Q: What does ML-HSE06 with spin-orbit coupling where it matters, averaged at 300 K, over all directions give for rhombohedral Ge₁₃Te₁₀S₃ (space group R3, rhombohedral)?
A: The mean hole mass in HSE06 is 0.222 mₑ.

Q: What does ML-DFT (r2SCAN) give for tetragonal KTlLa₄O₄Te₃ (space group I4mm, tetragonal)?
A: The hole mass is 0.56 m_e.

Q: What does ML-r2SCAN+rVV10 give for C10H7Br2NO2 (space group Pm)?
A: The hole mass is 5.6 m_e.

Task: estimate the ML-DFT (r2SCAN) result for LaCa2PuO2At2 (space group P4mm).
Answer: hole mass 13.1 m_e

Task: estimate the ML-r2SCAN+rVV10 result for monoclinic NaPrSnSe₃ (space group C2, monoclinic).
Answer: hole mass 0.59 m_e

Task: estimate the ML-r2SCAN+U+rVV10 result for rhombohedral Zr₃Sc₃MnH₂Cl₂₂ (space group R3m, rhombohedral).
Answer: hole mass 14.6 m_e

Q: What does ML-r2SCAN+rVV10 give for K5I2Cl3 (space group C2/m)?
A: The hole mass is 2.93 m_e.

Q: What does ML-r2SCAN+rVV10 give for monoclinic Cs₂Y₂US₆ (space group C2/m, monoclinic)?
A: The hole mass is 20.8 m_e.

Task: estimate the ML-r2SCAN+rVV10 result for monoclinic NH₄PO₂N₂H₄ (space group P2₁/c, monoclinic).
Answer: hole mass 8.8 m_e

Q: What does ML-r2SCAN+rVV10, averaged at 300 K give for monoclinic Pb₃Ga₈S₁₅ (space group C2/c, monoclinic)?
A: The mean hole mass is 2.64 mₑ.

Q: What does ML-r2SCAN+rVV10 give for H18WC9N18O2 (space group Imm2)?
A: The hole mass is 10.8 m_e.

Task: estimate the ML-r2SCAN+rVV10 result for orthorhombic TmSeI (space group Pmmn, orthorhombic).
Answer: hole mass 0.64 m_e

Q: What does ML-DFT (r2SCAN) give for Sc7TiV7O28(CO4) (space group Fmm2)?
A: The hole mass is 6.1 m_e.

Task: estimate the ML-DFT (r2SCAN) result for orthorhombic AgZnGaS₃ (space group C222, orthorhombic).
Answer: hole mass 1.07 m_e

Task: estimate the ML-DFT (r2SCAN) result for triclinic CdPuF₆ (space group P1̄, triclinic).
Answer: hole mass 11.6 m_e

Task: estimate the ML-DFT (r2SCAN) result for triclinic CsBa₄Os₂Pt₂ClO₁₆ (space group P1̄, triclinic).
Answer: hole mass 9.1 m_e